Estimates, from a fitted model

compound | ML-estimated Vickers hardness [gigapascals]
Nb0.67Mn0.33, 7.1
Er1.9Ho0.1Ni1.78In, 4.33
Eu0.69La0.31Pd3, 2.78
CuGeTaS, 3.29
Ti5Sb2Ir, 6.2
HfC0.705N0.235, 29.1
AgBCl4, 0.70
SrCo2Sn2 (I4/mmm), 3.78
S8Cu5, 2.37
CeMgCuTe3, 1.85
Ca2KInSi2, 3.30
Ni3Ge2 (P4/mbm), 5.5
AlZn2, 3.83
Al6As, 3.43
FeC6N5, 2.86